{"compound": "BaSr4Cu2N4", "space_group": "P4/ncc", "system": "(112) surface", "method": "ML-r2SCAN meta-GGA", "E_vac − E_VBM [eV]": 2.01}
{"compound": "Ba on an AlGaAs2(001) substrate", "method": "ML-r2SCAN meta-GGA", "interface energy E_int [J/m²]": -1.98}
{"compound": "a-Si0.8Al0.2O0.33N1.05", "method": "ML-r2SCAN with HSE06's shift", "remark": "a learned potential made the glass; this method failed a lab check", "estimated E_Tauc [eV]": 4.82}
{"compound": "Mg3MnAg2Pd3Au3", "space_group": "F-43m", "method": "ML-DFT (PBEsol)", "shear modulus G [GPa]": 32.7}
{"compound": "a-Ta0.52Si0.48O1.51N0.5", "method": "ML-r2SCAN+rVV10", "remark": "a learned potential made the glass", "E [GPa]": 105}
{"compound": "HfO2(−111) (baddeleyite structure) with a CuPd(110) overlayer", "method": "ML-r2SCAN+rVV10", "remark": "this method failed a lab check", "reversible work per unit area to separate the interface into two free surfaces [J/m²]": 1.29}
{"compound": "LuMg(110) [Pm-3m]/CdBr2(0001) [P63mc] [4H polytype]", "method": "ML-r2SCAN+rVV10", "remark": "this method failed a lab check", "work per unit area to separate the interface into two free surfaces [J/m²]": 0.82}
{"compound": "V(110) on BiOCl(001) (matlockite structure)", "method": "ML-r2SCAN+rVV10", "remark": "this method failed a lab check", "reversible work per unit area to separate the interface into two free surfaces [J/m²]": 1.19}
{"compound": "RbMgBO3", "space_group": "P21/c", "system": "Rb on B's site", "method": "ML-r2SCAN with HSE06 band edges", "remark": "further charges may be stable", "acceptor ionization energy (0/−) [eV]": 2.72}
{"compound": "cubic Ca2CuAl(111) surface", "space_group": "Fm-3m", "method": "ML-r2SCAN meta-GGA", "work function φ [eV]": 2.61}
{"compound": "Bi9Se6O26", "space_group": "P1", "method": "ML-r2SCAN meta-GGA", "hole eff. mass [m₀]": 10.3}
{"compound": "Pt3Ge(101) [I4/mcm]/MoO3(100) [Pnma]", "method": "ML-r2SCAN+rVV10", "remark": "this method failed a lab check", "work per unit area to separate the interface into two free surfaces [J/m²]": 0.68}